Estimated by a model fitted to DFT

GaN, fluorine interstitial defect neighboring the gallium self-interstitial by estimated DFT-HSE06 => pairing energy for n-type limit, EF = Ec (energy cost of separating the pair) 1.11 eV
Si, sodium interstitial defect neighboring a vanadium interstitial defect by ML-DFT-HSE06 => pairing energy for p-type limit, EF = Ev (energy cost of separating the pair) -0.5 eV
quartz (SiO2) (P3_221), phosphorus substituting for silicon neighboring a lithium interstitial defect by ML-DFT-HSE06 => pairing energy for P_{Si}^{•} + Li_{i}^{•} -> (P_{Si}-Li_{i})^{••} (energy cost of separating the pair) -1.33 eV
baddeleyite-type HfO2, arsenic substituting for oxygen neighboring barium substituting for hafnium by ML-estimated DFT-HSE06 => pairing energy for As_{O}^{•••••} + Ba_{Hf}′′ -> (As_{O}-Ba_{Hf})^{•••} (energy cost of separating the pair) 4.1 eV
2H-MoS2, zinc substituting for molybdenum neighboring a lithium interstitial defect by surrogate DFT-HSE06 => pairing energy for Zn_{Mo}′′′ + Li_{i}^{•} -> (Zn_{Mo}-Li_{i})′′ (energy cost of separating the pair) 1.46 eV
Ge, fluorine interstitial defect neighboring a lithium interstitial defect by estimated DFT-HSE06 => pairing energy for neutral defects (energy cost of separating the pair) 1.3 eV
beta-Ga2O3 (C2/m), Ca on Ga's site next to Mo on Ga's site by estimated DFT-HSE06 => pairing energy for Ca_{Ga}′ + Mo_{Ga}^{••} -> (Ca_{Ga}-Mo_{Ga})^{•} (energy cost of separating the pair) 0.91 eV
4H-SiC, rhenium substituting for silicon neighboring a silicon vacancy by surrogate DFT-HSE06 => pairing energy for EF = Ev + Eg/2 (energy cost of separating the pair) 1.69 eV
h-BN, beryllium substituting for boron neighboring potassium substituting for boron by estimated DFT-HSE06 => pairing energy for Be_{B}′ + K_{B}^{••} -> (Be_{B}-K_{B})^{•} (energy cost of separating the pair) 2.37 eV
α-Al2O3 (R-3c), beryllium substituting for aluminum neighboring calcium substituting for aluminum by ML-estimated DFT-HSE06 => pairing energy for p-type limit, EF = Ev (energy cost of separating the pair) 0.27 eV
rhombohedral AlLaO3, carbon substituting for lanthanum neighboring an aluminum vacancy by ML-DFT-HSE06 => pairing energy for C_{La}^{•} + V_{Al}′′′ -> (C_{La}-V_{Al})′′ (energy cost of separating the pair) 1.29 eV
ordered Hf0.5Zr0.5O2 (Pc), phosphorus substituting for oxygen neighboring strontium substituting for hafnium, an ordered alloy by surrogate DFT-HSE06 => pairing energy for P_{O}^{•••} + Sr_{Hf}′′ -> (P_{O}-Sr_{Hf})^{•} (energy cost of separating the pair) 1.62 eV
wurtzite AlN (P63mc), Se on N's site next to a vacancy of N by ML-predicted DFT-HSE06 => pairing energy for n-type limit, EF = Ec (energy cost of separating the pair) 1.98 eV
rutile SnO2 (P42/mnm), Li on Sn's site next to interstitial H by ML-predicted DFT-HSE06 => pairing energy for n-type limit, EF = Ec (energy cost of separating the pair) 2.23 eV
monoclinic ZrO2 (P21/c), As on O's site next to Ti on Zr's site by ML-estimated DFT-HSE06 => pairing energy for neutral defects (energy cost of separating the pair) 0.75 eV
bixbyite In2O3, fluorine substituting for oxygen neighboring antimony substituting for indium by ML-DFT-HSE06 => pairing energy for neutral defects (energy cost of separating the pair) -0.49 eV
ZnGaInO4 (P2/m), sodium substituting for zinc neighboring titanium substituting for zinc, an ordered alloy by estimated DFT-HSE06 => pairing energy for Na_{Zn}′ + Ti_{Zn}^{••} -> (Na_{Zn}-Ti_{Zn})^{•} (energy cost of separating the pair) 0.85 eV
cubic Sc2O3 (Ia-3), S on O's site next to interstitial K by surrogate DFT-HSE06 => pairing energy for S_{O}^{×} + K_{i}^{•} -> (S_{O}-K_{i})^{•} (energy cost of separating the pair) 0.2 eV
ZrSiO4 (I4_1/amd), calcium substituting for silicon neighboring a lithium interstitial defect by ML-predicted DFT-HSE06 => pairing energy for Ca_{Si}^{×} + Li_{i}^{•} -> (Ca_{Si}-Li_{i})^{•} (energy cost of separating the pair) 0.67 eV
β-Si3N4, carbon substituting for nitrogen neighboring carbon substituting for nitrogen by surrogate DFT-HSE06 => pairing energy for neutral defects (energy cost of separating the pair) 0.83 eV
ZnO, rhenium substituting for zinc neighboring silicon substituting for zinc by ML-DFT-HSE06 => pairing energy for neutral defects (energy cost of separating the pair) -0.98 eV
bixbyite Y2O3, nickel substituting for yttrium neighboring tin substituting for yttrium by ML-estimated DFT-HSE06 => pairing energy for Ni_{Y}′′ + Sn_{Y}′ -> (Ni_{Y}-Sn_{Y})′′′ (energy cost of separating the pair) 0.05 eV
diamond (C), substitutional zinc impurity neighboring a hydrogen interstitial defect by ML-DFT-HSE06 => pairing energy for Zn_{C}′ + H_{i}^{×} -> (Zn_{C}-H_{i})′ (energy cost of separating the pair) 3.47 eV
hexagonal La2O3 (P-3m1), cadmium substituting for lanthanum neighboring germanium substituting for lanthanum by ML-DFT-HSE06 => pairing energy for neutral defects (energy cost of separating the pair) 3.69 eV